Rough figures, taken from calculations and perturbed at random.

The short answer is that the approximate r2SCAN (VASP, relaxed) shift of the electron barrier for B_Si at the a-Ti0.62(Si,Ge)0.38/Si0.5Ge0.5 contact (sample 1, plane 3, site 1, neighbours: 2 Ge, 2 Si) is about 0.4 eV.
If you need the shift of the electron barrier for Al_Ge at the a-Ti0.50(Si,Ge)0.50/Si0.5Ge0.5 interface (layer 1, site 2, neighbors: 3 Ti + 2 Ge + 1 Si, sample 10), approximate r2SCAN (VASP, relaxed, k points: 4) gives about 0.01 eV.
The approximate r2SCAN (Ansatz, on VASP's structure, k points: 4) number for the shift of the electron barrier of the Sb-doped a-Mo0.33Si0.67/Si contact (sample 2, dopant on Si site 4 in plane 2, with 4 Si neighbors) is about -0.1 eV.
For the antimony impurity in a cavity of the amorphous Ti0.62(Si,Ge)0.38 overlayer at its contact with the Si0.5Ge0.5 substrate (site 3, neighbouring 4 Ti, 1 Ge and 3 Si, sample 4), the shift of the electron barrier at the approximate r2SCAN (VASP, relaxed) level of theory is about 0.14 eV.
Approximate HSE06 + SOC shift of the electron barrier for Sb_Si at the a-Ti0.33(Si,Ge)0.67/Si0.5Ge0.5 contact (sample 4, plane 3, site 2, neighbours: 1 Ge, 3 Si): about -0.31 eV.
In the approximate r2SCAN (VASP, relaxed) description of P_Si at the a-Ti0.50(Si,Ge)0.50/Si0.5Ge0.5 contact (sample 4, plane 3, site 1, neighbours: 3 Ge, 1 Si), the shift of the electron barrier is about -0.31 eV.
[approximate r2SCAN (Ansatz, on VASP's structure)] The shift of the electron barrier for P_Si at the a-Ti0.50(Si,Ge)0.50/Si0.5Ge0.5 contact (sample 12, plane 2, site 2, neighbours: 2 Ge, 2 Si) is -0.52 eV.
The approximate r2SCAN (VASP, relaxed) prediction for the shift of the electron barrier of the Ga-doped a-Ti0.50Si0.50/Si contact (sample 22, dopant on Si site 1 in plane 3, with 4 Si neighbors) is about 0.69 eV.
Density functional theory with approximate HSE06 + SOC puts the shift of the electron barrier for B_Si in the film at the a-Ti0.50(Si,Ge)0.50/Si0.5Ge0.5 interface (sample 18, site 1, neighbors: 1 Ti, 3 Ge, 1 Si) at 0.12 eV.
With approximate r2SCAN (Ansatz, on VASP's structure), the shift of the electron barrier for Ga for Si in plane 2 (site 2, with 1 Ti and 4 Si as neighbours) at a contact of amorphous Ti0.50Si0.50 on Si, sample 7 is about 0.14 eV.
For P_Si at the a-Ti0.50(Si,Ge)0.50/Si0.5Ge0.5 contact (sample 12, plane 3, site 2, neighbours: 2 Ge, 2 Si), the approximate HSE06 (VASP, unrelaxed) shift of the electron barrier is -1.04 eV.
For the amorphous Ti0.50(Si,Ge)0.50 contact to Si0.5Ge0.5 with Ge replaced by Ga at film site 11 (neighbouring atoms 5 Ti, 2 Ge and 1 Si, sample 11), the shift of the electron barrier expected from approximate r2SCAN (VASP, relaxed, force limit: 0.01) is about -0.1 eV.
The approximate r2SCAN (VASP, relaxed, force limit: 0.01) functional places the shift of the electron barrier for gallium replacing silicon at site 3 (surrounded by 2 Ti and 4 Si) in atomic plane 1 of sample 2 of an amorphous Ti0.33Si0.67 contact on silicon at about -0.01 eV.
Approximate HSE06 + SOC puts the shift of the electron barrier for Al for Si in plane 2 (site 4, with 4 Si as neighbours) at a contact of amorphous Pt0.50Si0.50 on Si, sample 2 at about 0.12 eV.
In the approximate r2SCAN (VASP, unrelaxed) description of Sb_Si at the a-Ti0.50(Si,Ge)0.50/Si0.5Ge0.5 contact (sample 11, plane 1, site 2, neighbours: 2 Ge, 2 Si), the shift of the electron barrier is -0.38 eV.
The approximate r2SCAN (VASP, relaxed, cells: 2) result for the shift of the electron barrier of the phosphorus impurity in a cavity of the amorphous Ti0.50(Si,Ge)0.50 overlayer at its contact with the Si0.5Ge0.5 substrate (site 1, neighbouring 1 Ti, 2 Ge and 4 Si, sample 14) is about -0.01 eV.
For a system consisting of selenium replacing silicon at site 4 (surrounded by 1 Co and 4 Si) in atomic plane 2 of sample 2 of an amorphous Co0.50Si0.50 contact on silicon, the approximate HSE06 + SOC shift of the electron barrier is -0.5 eV.
